Predictions of a model fitted to DFT for possibly hypothetical materials

We ran ML-r2SCAN meta-GGA on Bi2NiPd2 (C2/m) and found that its volume-normalized absorption cross section of a small nanosphere in water (700–1350 nm) is 4.1 μm²/μm³.
We ran ML-r2SCAN meta-GGA on In7Ir8MgPd2Zr14 (P-4m2) and found that its transport spin polarization is 6 %.